{"compound": "TiS3 monolayer in contact with Ta(110)", "method": "ML-r²SCAN+rVV10", "Wad (unrelaxed) [J/m^2]": 6.40}
{"compound": "Be2 S1 Se2 Zn1", "space_group": "Imm2", "system": "temperature: 300", "method": "ML-DFT-r2SCAN", "Tr(κL)/3 of the isotopically pure material at 300 K (BTE, r2SCAN functional) [W/(m·K)]": 27.9}
{"compound": "Hf2Nb2SiNiO12", "space_group": "P-1", "method": "ML-r²SCAN, with HSE06's ε∞", "ε(0)": 19.2}
{"compound": "MgVCrAg2PdO8", "space_group": "C2/c", "method": "ML-r²SCAN+U", "remark": "without LO-TO splitting", "highest phonon wavenumber at q = 0 (without LO–TO splitting) [cm-1]": 775}
{"compound": "junction between Si1−xGex (x = 0.25) and Si0.8125Ge0.125Sn0.0625 on Ge(110)", "method": "ML-HSE06 + SOC", "remark": "this method failed a lab check", "valence-band edge of Si0.75Ge0.25 above that of Si0.8125Ge0.125Sn0.0625 [eV]": -0.01}
{"compound": "phosphorene monolayer in contact with Co(0001)", "method": "ML-r²SCAN+rVV10 with HSE06 band edges", "remark": "this method failed a lab check", "n-type Schottky barrier height [eV]": 0.57}
{"compound": "(116) Al5 As4 P1 surface", "space_group": "I-4m2", "method": "ML-DFT-r2SCAN", "VBM depth below vacuum [eV]": 5.70}
{"compound": "AgIn deposited on a-ZrO2", "method": "ML-DFT-r2SCAN", "remark": "a learned potential made the glass; this method failed a lab check", "effective gate work function φm,eff [eV]": 3.98}